These calculated values have been blurred a little, so none is exact.

For the hole barrier from the lower sheet into the upper for 1L-PbI2/1L-WSi2N4 (remark: this method failed a lab check: barrier for holes), the approximate r2SCAN+rVV10 with HSE06 band edges value is about 1.54 eV.
The value we adopt for the approximate r2SCAN+rVV10 with HSE06 band edges hole barrier from the lower sheet into the upper of 1L-GaTe/1L-HgI2 (remark: this method failed a lab check: barrier for holes) is about -1.2 eV.
Here the hole barrier from the lower sheet into the upper for 1L-LaOCl/1L-ZrNCl (remark: this method failed a lab check: barrier for holes) is given by approximate r2SCAN+rVV10 with HSE06 band edges as 0.10 eV.
The approximate r2SCAN+rVV10 with HSE06 band edges hole barrier from the lower sheet into the upper for 1L-PtO2/1L-SnSe2 (remark: this method failed a lab check: barrier for holes) is 0.98 eV.
At the approximate r2SCAN+rVV10 with HSE06 band edges level, the hole barrier from the lower sheet into the upper for 1L-phosphorene/1L-PtSeTe (remark: this method failed a lab check: barrier for holes) is about 0.92 eV.
With the approximate r2SCAN+rVV10 with HSE06 band edges functional, the hole barrier from the lower sheet into the upper for 1L-WSeTe/1L-MoSSe (remark: this method failed a lab check: barrier for holes) works out to about -0.74 eV.
Checked the approximate r2SCAN+rVV10 with HSE06 band edges hole barrier from the lower sheet into the upper for CH on ZrNCl (remark: unreliable, as it has next to no gap; this method failed a lab check: barrier for holes) and got -1.76 eV.
Here the hole barrier from the lower sheet into the upper for 1L-PtSSe/1L-WSi2N4 (remark: this method failed a lab check: barrier for holes) is given by approximate r2SCAN+rVV10 with HSE06 band edges as 0.5 eV.
Here the hole barrier from the lower sheet into the upper for 1L-arsenene/1L-SnSb2Te4 (remark: this method failed a lab check: barrier for holes) is given by approximate r2SCAN+rVV10 with HSE06 band edges as 1.1 eV.
For 1L-LaOCl/1L-SnS2 (remark: this method failed a lab check: barrier for holes), the approximate r2SCAN+rVV10 with HSE06 band edges hole barrier from the lower sheet into the upper is about 0.1 eV.
The table lists the approximate r2SCAN+rVV10 with HSE06 band edges hole barrier from the lower sheet into the upper for 1L-WSTe/1L-W0.5Mo0.5Se2 (remark: this method failed a lab check: barrier for holes) as about -0.3 eV.
Note that the approximate r2SCAN+rVV10 with HSE06 band edges hole barrier from the lower sheet into the upper for Mo0.75W0.25Te2 on PtTe2 (remark: this method failed a lab check: barrier for holes) is 0.8 eV.
Estimated hole barrier from the lower sheet into the upper for 1L-LaOCl/1L-ZrS3 (remark: this method failed a lab check: barrier for holes) (approximate r2SCAN+rVV10 with HSE06 band edges): 1.28 eV.
The approximate r2SCAN+rVV10 with HSE06 band edges hole barrier from the lower sheet into the upper for BiOBr on SnSe2 (remark: this method failed a lab check: barrier for holes) is 1.43 eV.
For 1L-PtTeS/1L-TeO2 (remark: this method failed a lab check: barrier for holes), approximate r2SCAN+rVV10 with HSE06 band edges gives the hole barrier from the lower sheet into the upper as about -0.4 eV.
